The ML-estimated zero-frequency dielectric constant of LaEuO₃ is 25.4 at ambient temperature.